Estimates for ideal, clean interfaces

ML-predicted r2SCAN+rVV10 predicts that Ru₂B₃(101̄1) on a TaRu(110) substrate has a separation work of 5.3 J/m^2.
ML-predicted r2SCAN+rVV10 gives P63/mmc NiAs(10-11) on I4/mmm MoSi2(101) a separation work of 2.72 J/m^2.